crystal & space group & theory & magnetic moment [Bohr magnetons per atom] \\
\hline
Ba10NiTi8NbO30 & I4/mmm & ML-r2SCAN+U & 0.015 \\
Ba2AuOsO6 & I4/m & ML-r2SCAN & 0.000 \\